Pd(NO3)2 (palladium(II) nitrate) (space group P2_1/c), substitutional phosphorus on the oxygen site (PO) by ML-r2SCAN+rVV10 with HSE06 band edges (remark: further charges may be stable) -> (0/-) CTL below the CBM 1.44 eV
Hf2Pd2AlSb (space group I-42d), substitutional carbon on the antimony site (CSb) by ML-HSE06 (remark: further charges may be stable) -> (0/-) CTL below the CBM 0.60 eV
GaAl4Sb5 (space group Imm2), substitutional manganese on the gallium site (MnGa) by ML-DD-RSH-CAM (remark: further charges may be stable) -> (0/-) CTL below the CBM 1.49 eV
AsAgO2 (space group P21/m), Si on As's site by ML-r2SCAN+rVV10 with HSE06 band edges (remark: further charges may be stable) -> (0/-) CTL below the CBM 1.51 eV
Ga2SbP (space group P-4m2), Cr on Ga's site by ML-r2SCAN+rVV10 with HSE06 band edges (remark: further charges may be stable) -> (0/-) CTL below the CBM 0.49 eV
AgBiSCl2 (space group Cmcm), substitutional nickel on the bismuth site (NiBi) by ML-r2SCAN with HSE06 band edges (remark: further charges may be stable) -> (0/-) CTL below the CBM 1.82 eV
WS2 (tungsten disulphide) (space group R3m), substitutional arsenic on the sulfur site (AsS) by ML-HSE06 (remark: further charges may be stable) -> (0/-) CTL below the CBM 1.50 eV
Na2HgSnS4 (space group I-42m), substitutional lithium on the mercury site (LiHg) by ML-HSE06 (remark: further charges may be stable) -> (0/-) CTL below the CBM 1.84 eV
P2O5 (diphosphorus pentoxide) (space group Pnma), substitutional chlorine on the oxygen site (ClO) by ML-HSE06 (remark: further charges may be stable) -> (0/-) CTL below the CBM 3.04 eV
InSb (indium(III) antimonide) (space group F-43m), antimony self-interstitial (Sb_i) by ML-HSE06 (remark: further charges may be stable) -> (0/-) CTL below the CBM 0.01 eV
TiGeO4 (space group Cmmm), N on O's site by ML-HSE06 (remark: further charges may be stable) -> (0/-) CTL below the CBM 1.46 eV
Ag2GeTe2S (space group Cmc2_1), substitutional cadmium on the silver site (CdAg) by ML-HSE06 (remark: further charges may be stable) -> (0/-) CTL below the CBM 0.09 eV
SrGaAlS4 (space group P4/nbm), substitutional fluorine on the sulfur site (FS) by ML-r2SCAN with HSE06 band edges (remark: further charges may be stable) -> (0/-) CTL below the CBM 0.78 eV
MoSe2 (molybdenum diselenide) (space group R3m), substitutional niobium on the molybdenum site (NbMo) by ML-r2SCAN+rVV10 with HSE06 band edges (remark: further charges may be stable) -> (0/-) CTL below the CBM 1.34 eV
α-bismuth tetratitanate, interstitial hydrogen atom (H_i) by ML-HSE06 (remark: further charges may be stable) -> (0/-) CTL below the CBM 0.06 eV
MgCdSn2As4 (space group I-4), arsenic vacancy (VAs) by ML-HSE06 (remark: further charges may be stable) -> (0/-) CTL below the CBM 0.21 eV
ZnSnAsP (space group I212121), P vacancy by ML-r2SCAN+rVV10 with HSE06 band edges (remark: further charges may be stable) -> (0/-) CTL below the CBM 0.49 eV
SiSeS (space group Cmmm), substitutional antimony on the silicon site (SbSi) by ML-r2SCAN+rVV10 with HSE06 band edges (remark: further charges may be stable) -> (0/-) CTL below the CBM 1.34 eV
CaHg3Ti4O12 (space group R3), substitutional aluminum on the titanium site (AlTi) by ML-r2SCAN with HSE06 band edges (remark: further charges may be stable) -> (0/-) CTL below the CBM 2.69 eV
Ga2S3 (space group Cc), Mg on Ga's site by ML-r2SCAN with HSE06 band edges (remark: further charges may be stable) -> (0/-) CTL below the CBM 2.23 eV
Ba3As4 (space group Fdd2), substitutional sulfur on the arsenic site (SAs) by ML-r2SCAN with HSE06 band edges (remark: further charges may be stable) -> (0/-) CTL below the CBM 0.38 eV
AgScO2 (space group R-3m), substitutional bromine on the oxygen site (BrO) by ML-HSE06 (remark: further charges may be stable) -> (0/-) CTL below the CBM 0.33 eV
Na4CdSi2Se6 (space group C2), Se on Si's site by ML-r2SCAN+rVV10 with HSE06 band edges (remark: further charges may be stable) -> (0/-) CTL below the CBM 1.23 eV
SrGaTaO5 (space group C2/c), V on Ta's site by ML-HSE06 (remark: further charges may be stable) -> (0/-) CTL below the CBM 2.27 eV